A fitted model's guesses for known or invented materials.

## AlGaSb (68.75% Al)/In0.125Ga0.875As0.0625Sb0.9375 heterojunction, pseudomorphic on GaSb(110)
ML-HSE06 + spin-orbit coupling results
remark: this method failed a lab check
hole barrier from the first layer into the second: -0.29 eV

## hexagonal CaRh5 (21-30) surface [P6/mmm, No. 191]
ML-r²SCAN results
surface energy: 1.83 J/m2

## trigonal SrNbVS6 [P-31c, No. 163]
ML-r²SCAN results
mean electron effective mass: 1.79 m_e

## hexagonal Zn (zinc) [P6_3/mmc, No. 194], (0001) facet
ML-r²SCAN results
surface energy: 0.49 J/m2